Neural-network predictions for known or invented materials

AlGaAs (Al fraction 0.125)/In0.25Al0.75As0.6875P0.3125 grown on GaAs(001) | ML-HSE06+SOC (remark: this method failed a lab check) | barrier height for holes going from Al0.125Ga0.875As to In0.25Al0.75As0.6875P0.3125 0.42 eV
indium arsenide/InGaSb (In fraction 0.0625) grown on In0.25Al0.75As(001) | ML-HSE06+SOC (remark: this method failed a lab check) | barrier height for holes going from InAs to In0.0625Ga0.9375Sb -0.77 eV
In0.5Ga0.5As0.5P0.5/AlAs on GaAs(110) | ML-HSE06+SOC (remark: this method failed a lab check) | barrier height for holes going from In0.5Ga0.5As0.5P0.5 to AlAs 0.47 eV
In0.3125Ga0.6875As0.25Sb0.75/GaPSb (Sb fraction 0.875) grown on InP(001) | ML-HSE06+SOC (remark: this method failed a lab check) | barrier height for holes going from In0.3125Ga0.6875As0.25Sb0.75 to GaP0.125Sb0.875 0.06 eV